Values estimated by a neural network for possibly hypothetical materials (not first-principles results):

According to ML-DFT-r2SCAN, Rh3PtB2 (space group C2/m) has an imaginary dielectric function ε2(633 nm) of 17.